| compound | symmetry | method | result |
|---|---|---|---|
| V5Mn4Fe | I4/mmm | ML-r²SCAN | imaginary part of the dielectric constant at a wavelength of 633 nm 18.9 |
| hexagonal HfTa4Mo intermetallic | P-6m2 | ML-r²SCAN | imaginary part of the dielectric constant at a wavelength of 633 nm 16.9 |
| triclinic chromium tin vanadium fluoride (CrSnVF6) | P1 | ML-r²SCAN+U+rVV10 shifted to the HSE06 gap | Δn (long-wavelength limit) 0.049 |
| rhombohedral holmium sulfide (Ho3S2) | R-3m | ML-r²SCAN | −ε1/ε2 at 633 nm 0.52 |
| hexagonal O9Sc2Sr3Te | P63mc | ML-r²SCAN | vibrational free energy F_vib at T = 100 K 58.6 meV/atom |
| triclinic C8H18N3OP | P-1 | ML-r²SCAN+rVV10 | m*_DOS (electrons) 3.0 m0 |
| monoclinic La4Ir2In5 intermetallic | P2/m | ML-r²SCAN | absorption cross section per unit volume of a small sphere in water from 700 to 1350 nm 5.09 μm²/μm³ |
| triclinic Pd3InAl intermetallic | P-1 | ML-r²SCAN | imaginary part of the interband dielectric function at 2 eV 11.0 |
| Sr3BiP | P63/mmc | ML-r²SCAN | r2SCAN Eg w/o SOC 0.62 eV |
| orthorhombic thallium sodium tantalum sulfide (Tl2NaTaS4) | Fddd | ML-r²SCAN+rVV10 | E_coh (SOC) 4.03 eV atom⁻¹ |
| tetragonal La4CoZn3 intermetallic | P4/mmm | ML-r²SCAN | density of states at the Fermi level 0.80 per eV per atom |
| Ba2Tl2O2Te3 | P-62m | ML-r²SCAN+rVV10 | first-moment Debye temperature 254 K |
| hexagonal LaRh4Al6 intermetallic | P-6m2 | ML-r²SCAN | DOS(EF) 0.393 per eV per atom |
| triclinic Au3Ba2GeZn4 | P1 | ML-r²SCAN | spectral reflectance R(λ) at 633 nm 62.3 % |
| YCr4N6 | Cmcm | ML-r²SCAN+rVV10 | Young's modulus 361 GPa |
| W6Cu5Ni | Cmmm | ML-r²SCAN | elastic modulus c33 333 GPa |
| triclinic Cl10O6P4Zn | P-1 | ML-r²SCAN+rVV10 shifted to the HSE06 gap | E_onset (direct absorption, α = 10/μm) 6.59 eV |
| monoclinic Sb4Sr11Te5 | P21 | ML-r²SCAN | r2SCAN Eg w/o SOC 1.39 eV |
| Tl3La3ZrS8 | R-3m | ML-r²SCAN+rVV10 shifted to the HSE06 gap | optical anisotropy Δn (589 nm) 0.066 |
| Ga3Cu6Si3C3O19 | C2/m | ML-r²SCAN+U | net magnetization 0.022 T |
| hexagonal ordered Ba1.5Sr1.5Sb2Bi | P-62m | ML-r²SCAN+rVV10 | estimated minimum direct energy gap 0.68 eV |
| orthorhombic holmium aluminum sulfide (Ho3AlS6) | Cmc21 | ML-r²SCAN+rVV10 | S-wave velocity VS 2.55 km s⁻¹ |
| cubic rubidium barium gold hydride (RbBaAuH6) | F-43m | ML-HSE06 | estimated direct band gap with SOC 3.62 eV |
| monoclinic B4Cl2H14S2 | P21/c | ML-HSE06 | estimated minimum direct energy gap 6.89 eV |